Surrogate-model predictions

- PbSe(100) covered by PtSi(100): ML-estimated r2SCAN+rVV10 (remark: this method failed a lab check: work of separation) work of separation W_sep 1.1 J/m^2
- Rb2SnCl6(110) covered by PbS(110): ML-estimated r2SCAN+rVV10 work of separation W_sep 0.2 J/m^2
- I4/mcm CoSn2(110) on Fm-3m KCl(100): ML-estimated r2SCAN+rVV10 (remark: this method failed a lab check: work of separation) work of separation W_sep 0.4 J/m^2
- Cmc21 MoP2(111) on Pbca ZnSb(001): ML-estimated r2SCAN+rVV10 (remark: this method failed a lab check: work of separation) work of separation W_sep 1.2 J/m^2
- C2/m Ni3Sn4(001) on I4/mmm Ba2ZrO4(001): ML-estimated r2SCAN+rVV10 (remark: this method failed a lab check: work of separation) work of separation W_sep 0.8 J/m^2
- Pd(111) covered by TmMg(100): ML-estimated r2SCAN+rVV10 work of separation W_sep 4.5 J/m^2
- ZnCl2(100) covered by Zr2N2S(0001): ML-estimated r2SCAN+rVV10 work of separation W_sep 1.1 J/m^2
- Ba3SnO(111) covered by Cu2SnTe3(101): ML-estimated r2SCAN+rVV10 work of separation W_sep 1.5 J/m^2
- Co2FeAl(100) covered by Rh2P(100): ML-estimated r2SCAN+rVV10 work of separation W_sep 5.5 J/m^2
- P-3m1 CaMg2Sb2(0001) on R-3c Al2O3(01-12): ML-estimated r2SCAN+rVV10 work of separation W_sep 0.9 J/m^2
- IrSi(010) covered by monoclinic MoTe2(001): ML-estimated r2SCAN+rVV10 work of separation W_sep 1.3 J/m^2
- I4/mmm In(001) on Pa-3 PdSb2(100): ML-estimated r2SCAN+rVV10 work of separation W_sep 1.2 J/m^2
- Cmcm ScGe(111) on Cmcm Ta3N5(110): ML-estimated r2SCAN+rVV10 (remark: this method failed a lab check: work of separation) work of separation W_sep 1.5 J/m^2
- PdCoO2(01-12) covered by HfTe3(001): ML-estimated r2SCAN+rVV10 work of separation W_sep 0.9 J/m^2
- SnNb2O6(100) covered by BaAg5(0001): ML-estimated r2SCAN+rVV10 (remark: this method failed a lab check: work of separation) work of separation W_sep 1.2 J/m^2
- I4/mmm VNi3(101) on Fm-3m NiSi2(110): ML-estimated r2SCAN+rVV10 work of separation W_sep 4.2 J/m^2
- Cd(10-10) covered by CuS2(110): ML-estimated r2SCAN+rVV10 work of separation W_sep 1 J/m^2
- CoGe(001) covered by Nb3Ge(100): ML-estimated r2SCAN+rVV10 work of separation W_sep 4.5 J/m^2
- PbBr2(001) covered by Ba3P2O8(0001): ML-estimated r2SCAN+rVV10 work of separation W_sep 0.3 J/m^2
- Cu15Si4(100) covered by YPt3(100): ML-estimated r2SCAN+rVV10 work of separation W_sep 4 J/m^2
- Li3P(0001) covered by CuCl(110): ML-estimated r2SCAN+rVV10 work of separation W_sep 0.4 J/m^2
- Ba(110) on Mo2C(111) (ζ-Fe2N structure): ML-estimated r2SCAN+rVV10 (remark: this method has passed no lab check, and failed one on pairs that react) work of separation W_sep 1.9 J/m^2
- IrO2(110) covered by Mo2B(101): ML-estimated r2SCAN+rVV10 work of separation W_sep 3.8 J/m^2
- Hf(10-10) covered by LiPd(10-11): ML-estimated r2SCAN+rVV10 work of separation W_sep 3.2 J/m^2
- C2/m Ni3Sn4(100) on Fm-3m Ag(111): ML-estimated r2SCAN+rVV10 work of separation W_sep 2.1 J/m^2
- Sn-terminated CaSnO3(010) covered by Ti(0001): ML-estimated r2SCAN+rVV10 (remark: this method failed a lab check: a work of adhesion's change between two substrates) work of separation W_sep 5.4 J/m^2
- BaPd(010) covered by Rh(110): ML-estimated r2SCAN+rVV10 work of separation W_sep 2.2 J/m^2
- Hf5Ge3(10-11) covered by TaN(10-11) (P-6m2): ML-estimated r2SCAN+rVV10 work of separation W_sep 3.9 J/m^2
- MnPd(110) covered by TiSb2(101): ML-estimated r2SCAN+rVV10 work of separation W_sep 2.5 J/m^2
- P6/mmm YbSi2(11-21) on P63/mmc V2AlC(0001): ML-estimated r2SCAN+rVV10 work of separation W_sep 3.7 J/m^2
- BaAg5(10-10) covered by NbIr(110): ML-estimated r2SCAN+rVV10 work of separation W_sep 2.5 J/m^2
- R-3m PtCoO2(11-20) on Fm-3m ErSb(100): ML-estimated r2SCAN+rVV10 work of separation W_sep 2.4 J/m^2